Approximate values from a learned model for materials that may not exist:

| crystal | symmetry | system | method | remark | result |
|---|---|---|---|---|---|
| ClOSi | Pmmn | - | ML-r²SCAN+U+rVV10 and HSE06 | - | total IR intensity 2100 km/mol |
| BaAs2S4 | P1 | - | ML-r²SCAN+rVV10 | - | energy of the next conduction band above the lowest one 0.35 eV |
| La6NP2Se3 | P63/mmc | - | ML-DFT-r2SCAN | - | imaginary part of the dielectric constant at a wavelength of 633 nm 1.7 |
| Ag2GaSb5 | I4mm | - | ML-DFT-r2SCAN | - | reflectance at 633 nm 73.1 % |
| SrZn3 | Cmcm | - | ML-DFT-r2SCAN | - | hyperbolic bandwidth 0.000 eV |
| Ru4Sn3Ba | Pm | - | ML-DFT-r2SCAN | - | g(EF) 0.570 per eV per atom |
| LaMn2O8TaZn2 | P4/mmm | - | ML-DFT-r2SCAN | - | elastic constant C11 290 GPa |
| Bi2S6O21 | P-1 | N on O's site | ML-r²SCAN with HSE06 band edges | further charges may be stable | (1-/0) CTL below the CBM 4.00 eV |
| Ca2GeO5Zn | Ima2 | - | ML-DFT-r2SCAN | - | magnetic moment per atom 0.000 μ_B/atom |
| ErNi2FeO5 | Cmc21 | - | ML-r²SCAN+U | 4f moments left out | magnetic energy difference ΔE = E_other − EFM (lowest-energy other order) -136 meV per magnetic atom |
| Pd3Tc2ThV13 | Cm | - | ML-DFT-r2SCAN | - | ρλ along the most favorable axis 13.9 ×10⁻¹⁶ Ω m² |
| Au4Sc3Se4 | Immm | - | ML-r²SCAN+rVV10 | - | root mean square (RMS) electron velocity on the Fermi surface 4.80 ×10⁵ m/s |
| indium oxyfluoride | Pmmn | - | ML-r²SCAN+rVV10 and r²SCAN | - | electron polaron binding energy 99 meV |
| As6Sc5Zr | C2/m | - | ML-DFT-r2SCAN | - | solar absorptance of an opaque sample 58.4 % |
| MnVSe2 | P-6m2 | - | ML-DFT-r2SCAN | - | reflectance at 550 nm 33.0 % |
| Cr2MgO6Sr2 | I4/mmm | - | ML-r²SCAN+U | - | θCW -136 K |